# ML estimates for possibly hypothetical materials (not first-principles results)

ML-r2SCAN with hybrid band edges gives the a-Ca0.6Si0.4O1.2N0.13/GaAs interface (remark: a learned potential made the glass; this method failed a lab check) a conduction-edge offset (insulator relative to the semiconductor) of 2.32 eV.
ML-r2SCAN with hybrid band edges gives the a-LaYO3/SiGe interface (remark: a learned potential made the glass; this method failed a lab check) a conduction-edge offset (insulator relative to the semiconductor) of 2.10 eV.
ML-r2SCAN with hybrid band edges gives the a-Nb0.7Ta0.3O2.5/GaN interface (remark: a learned potential made the glass; this method failed a lab check) a conduction-edge offset (insulator relative to the semiconductor) of 0.82 eV.
ML-r2SCAN with hybrid band edges predicts that the a-AlGaO3/Ge interface (remark: a learned potential made the glass; this method failed a lab check) has a conduction-edge offset (insulator relative to the semiconductor) of 1.29 eV.
ML-r2SCAN with hybrid band edges gives the a-Si0.6Sr0.4O0.97N0.42/InGaSb2 interface (remark: a learned potential made the glass; this method failed a lab check) a conduction-edge offset (insulator relative to the semiconductor) of 3.20 eV.
ML-r2SCAN with hybrid band edges predicts that amorphous TiSe2 on 4H-SiC (remark: a learned potential made the glass; this method failed a lab check) has a conduction-edge offset (insulator relative to the semiconductor) of 0.11 eV.
ML-r2SCAN with hybrid band edges gives the a-Ge0.8Hf0.2O2/InGaAs2 interface (remark: a learned potential made the glass; this method failed a lab check) a conduction-edge offset (insulator relative to the semiconductor) of 1.95 eV.
ML-r2SCAN with hybrid band edges gives the a-Si0.9Al0.1O1.95/Ge interface (remark: a learned potential made the glass; this method failed a lab check) a conduction-edge offset (insulator relative to the semiconductor) of 4.42 eV.
ML-r2SCAN with hybrid band edges gives amorphous Ti0.6Be0.4O1.6 on GaN (remark: a learned potential made the glass; this method failed a lab check) a conduction-edge offset (insulator relative to the semiconductor) of 0.82 eV.
ML-r2SCAN with hybrid band edges gives amorphous AlDyO3 on monolayer MoTe2 (remark: a learned potential made the glass; this method failed a lab check; 4f levels left out) a conduction-edge offset (insulator relative to the semiconductor) of 2.42 eV.
ML-r2SCAN with hybrid band edges gives the a-B0.8Mg0.2S1.4/Si interface (remark: a learned potential made the glass; this method failed a lab check) a conduction-edge offset (insulator relative to the semiconductor) of 1.95 eV.
ML-r2SCAN with hybrid band edges predicts that the a-Ge0.7Er0.3O1.85/3C-SiC interface (remark: a learned potential made the glass; this method failed a lab check; 4f levels left out) has a conduction-edge offset (insulator relative to the semiconductor) of 1.19 eV.
ML-r2SCAN with hybrid band edges gives the a-Hf0.6Ta0.4O1.89N0.21/GaN interface (remark: a learned potential made the glass; this method failed a lab check) a conduction-edge offset (insulator relative to the semiconductor) of 1.29 eV.
ML-r2SCAN with hybrid band edges predicts that amorphous Si0.9Dy0.1O1.95 on monolayer MoTe2 (remark: a learned potential made the glass; this method failed a lab check; 4f levels left out) has a conduction-edge offset (insulator relative to the semiconductor) of 2.24 eV.
ML-r2SCAN with hybrid band edges predicts that the a-SiZrO4/Si interface (remark: a learned potential made the glass; this method failed a lab check) has a conduction-edge offset (insulator relative to the semiconductor) of 1.76 eV.
ML-r2SCAN with hybrid band edges gives the a-YO1.09N0.27/3C-SiC interface (remark: a learned potential made the glass; this method failed a lab check) a conduction-edge offset (insulator relative to the semiconductor) of 1.86 eV.
ML-r2SCAN with hybrid band edges gives the a-Sc0.8Si0.2O1.6/WS2 monolayer interface (remark: a learned potential made the glass; this method failed a lab check) a conduction-edge offset (insulator relative to the semiconductor) of 2.33 eV.
ML-r2SCAN with hybrid band edges predicts that the a-Be0.9Sc0.1O1.5/Si interface (remark: a learned potential made the glass; this method failed a lab check) has a conduction-edge offset (insulator relative to the semiconductor) of 2.41 eV.
ML-r2SCAN with hybrid band edges gives the a-Pr0.7Sc0.3O1.29N0.14/WS2 monolayer interface (remark: a learned potential made the glass; this method failed a lab check; 4f levels left out) a conduction-edge offset (insulator relative to the semiconductor) of 2.90 eV.
ML-r2SCAN with hybrid band edges gives the a-Hf0.6Zr0.4O2/WSe2 monolayer interface (remark: a learned potential made the glass; this method failed a lab check) a conduction-edge offset (insulator relative to the semiconductor) of 1.31 eV.
ML-r2SCAN with hybrid band edges gives amorphous Dy0.7Ga0.3O1.5 on GaN (remark: a learned potential made the glass; this method failed a lab check; 4f levels left out) a conduction-edge offset (insulator relative to the semiconductor) of 1.13 eV.
ML-r2SCAN with hybrid band edges gives the a-B0.8Hf0.2O1.6/WSe2 monolayer interface (remark: a learned potential made the glass; this method failed a lab check) a conduction-edge offset (insulator relative to the semiconductor) of 2.30 eV.
ML-r2SCAN with hybrid band edges predicts that the a-La0.7Si0.3O1.65/3C-SiC interface (remark: a learned potential made the glass; this method failed a lab check) has a conduction-edge offset (insulator relative to the semiconductor) of 3.29 eV.
ML-r2SCAN with hybrid band edges predicts that amorphous Si0.5Ti0.5O1.45N0.36 on GaN (remark: a learned potential made the glass; this method failed a lab check) has a conduction-edge offset (insulator relative to the semiconductor) of 1.32 eV.